amorphous Zn72Ba28 oxynitride with 17% N by ML-r2SCAN meta-GGA (remark: a learned potential made the glass) => static dielectric constant ε$_{0}$ 14.4
amorphous Si79Ti21 oxynitride with 35% N by ML-r2SCAN meta-GGA (remark: a learned potential made the glass) => static dielectric constant ε$_{0}$ 7.9
non-crystalline Ti–Zn–Si–P–O (20.6 at.% Ti, 9 at.% Zn, 5.4 at.% Si, 1.1 at.% P and 63.8 at.% O) by ML-r2SCAN meta-GGA (remark: a learned potential made the glass) => static dielectric constant ε$_{0}$ 18.6
amorphous Fe66Ta34 oxide by ML-r2SCAN meta-GGA (remark: a learned potential made the glass) => static dielectric constant ε$_{0}$ 17.1
non-crystalline Si–B–Ba–O–N (23.9 at.% Si, 11.7 at.% B, 6.3 at.% Ba, 30.8 at.% O and 27.3 at.% N) by ML-r2SCAN meta-GGA (remark: a learned potential made the glass) => static dielectric constant ε$_{0}$ 7.45
non-crystalline AlSe (atomic ratio Al:Se = 11:89) by ML-r2SCAN meta-GGA (remark: a learned potential made the glass) => static dielectric constant ε$_{0}$ 8.7
amorphous Sr74Pb26 oxide by ML-r2SCAN meta-GGA (remark: a learned potential made the glass) => static dielectric constant ε$_{0}$ 14.7
non-crystalline Zn–In–O (24.7 at.% Zn, 20.2 at.% In and 55.1 at.% O) by ML-r2SCAN meta-GGA (remark: a learned potential made the glass) => static dielectric constant ε$_{0}$ 14.4
non-crystalline Sn–Si–In–O (20.6 at.% Sn, 7.6 at.% Si, 6.2 at.% In and 65.6 at.% O) by ML-r2SCAN meta-GGA (remark: a learned potential made the glass) => static dielectric constant ε$_{0}$ 12.4
non-crystalline Si–B–Zr–Al–O (17.3 at.% Si, 8.5 at.% B, 6 at.% Zr, 3.5 at.% Al and 64.7 at.% O) by ML-r2SCAN meta-GGA (remark: a learned potential made the glass) => static dielectric constant ε$_{0}$ 5.72
non-crystalline Y–Ti–Nb–Bi–O (15 at.% Y, 9.3 at.% Ti, 6.1 at.% Nb, 5.4 at.% Bi and 64.3 at.% O) by ML-r2SCAN meta-GGA (remark: a learned potential made the glass) => static dielectric constant ε$_{0}$ 23.9
amorphous Al72Te15Zn8Ge5 oxide by ML-r2SCAN meta-GGA (remark: a learned potential made the glass) => static dielectric constant ε$_{0}$ 10.1
non-crystalline Sn–Si–Zr–O (14.3 at.% Sn, 13.3 at.% Si, 5.7 at.% Zr and 66.7 at.% O) by ML-r2SCAN meta-GGA (remark: a learned potential made the glass) => static dielectric constant ε$_{0}$ 10.3
non-crystalline SnAsTe (atomic ratio Sn:As:Te = 29:37:34) by ML-r2SCAN meta-GGA (remark: a learned potential made the glass) => static dielectric constant ε$_{0}$ 35.0
non-crystalline Te–W–O (22.3 at.% Te, 8.3 at.% W and 69.4 at.% O) by ML-r2SCAN meta-GGA (remark: a learned potential made the glass) => static dielectric constant ε$_{0}$ 24.6
non-crystalline MoBH (atomic ratio Mo:B:H = 26:38:36, 2.288 g/cm3) by ML-r2SCAN meta-GGA (remark: a learned potential made the glass) => static dielectric constant ε$_{0}$ 15.0
amorphous Ge28Se57S15 by ML-r2SCAN meta-GGA (remark: a learned potential made the glass) => static dielectric constant ε$_{0}$ 7.18
amorphous Nb45Zr38Al17 oxide by ML-r2SCAN meta-GGA (remark: a learned potential made the glass) => static dielectric constant ε$_{0}$ 20.4
amorphous Sn44Al39N17 oxide by ML-r2SCAN meta-GGA (remark: a learned potential made the glass) => static dielectric constant ε$_{0}$ 11.8
amorphous Ni51Si25Sr24 oxide by ML-r2SCAN meta-GGA (remark: a learned potential made the glass) => static dielectric constant ε$_{0}$ 10.1
amorphous Zr60Hf30Te10 oxide by ML-r2SCAN meta-GGA (remark: a learned potential made the glass) => static dielectric constant ε$_{0}$ 21.4
amorphous Si83Fe17 oxynitride with 53% N by ML-r2SCAN meta-GGA (remark: a learned potential made the glass) => static dielectric constant ε$_{0}$ 7.5
non-crystalline Ta–Al–O (21.9 at.% Ta, 9.4 at.% Al and 68.8 at.% O) by ML-r2SCAN meta-GGA (remark: a learned potential made the glass) => static dielectric constant ε$_{0}$ 14.1
non-crystalline Hf–Si–O–N (30.1 at.% Hf, 9.5 at.% Si, 22.3 at.% O and 38 at.% N) by ML-r2SCAN meta-GGA (remark: a learned potential made the glass) => static dielectric constant ε$_{0}$ 20.9
non-crystalline In–Sn–Zn–O (25.8 at.% In, 7.6 at.% Sn, 6.4 at.% Zn and 60.2 at.% O) by ML-r2SCAN meta-GGA (remark: a learned potential made the glass) => static dielectric constant ε$_{0}$ 15.7
non-crystalline B–Si–O–N (22.3 at.% B, 20.6 at.% Si, 21.7 at.% O and 35.4 at.% N) by ML-r2SCAN meta-GGA (remark: a learned potential made the glass) => static dielectric constant ε$_{0}$ 5.55
non-crystalline InSbSe (atomic ratio In:Sb:Se = 17:27:56) by ML-r2SCAN meta-GGA (remark: a learned potential made the glass) => static dielectric constant ε$_{0}$ 29.6
amorphous Ni37Hf28Te27La8 oxide by ML-r2SCAN meta-GGA (remark: a learned potential made the glass) => static dielectric constant ε$_{0}$ 16.6
amorphous Hf57Al32La11 oxide by ML-r2SCAN meta-GGA (remark: a learned potential made the glass) => static dielectric constant ε$_{0}$ 16.8
non-crystalline SiTe (atomic ratio Si:Te = 15:85) by ML-r2SCAN meta-GGA (remark: a learned potential made the glass) => static dielectric constant ε$_{0}$ 23.7
non-crystalline AgInTe (atomic ratio Ag:In:Te = 22:6:72) by ML-r2SCAN meta-GGA (remark: a learned potential made the glass) => static dielectric constant ε$_{0}$ 35.7
amorphous Pb53Ta47 oxide by ML-r2SCAN meta-GGA (remark: a learned potential made the glass) => static dielectric constant ε$_{0}$ 21.8